Machine-learning estimates, not calculations

[estimated HSE06] monoclinic HfO2, complex of substitutional Mg on the Hf sublattice and a P_O substitution (remark: shallow levels aren't counted): E(-1/-3) − E_VBM = 3.24 eV